| Crystal | Space group | Case | Method | IP [eV] |
|---|---|---|---|---|
| K₃TaTeSe₃ | R3m, no. 160 | (112̄0) face | ML-r2SCAN+rVV10 | 4.09 |
| In2LaI5 | Pnma | (101) surface | ML-r2SCAN+rVV10 | 5.56 |
| CaY2HfO7 | P212121 | (001) surface | ML-DFT (r2SCAN) | 5.48 |
| GaB₃N₄ | Pmn2₁, no. 31 | (010) face | ML-DFT (r2SCAN) | 6.14 |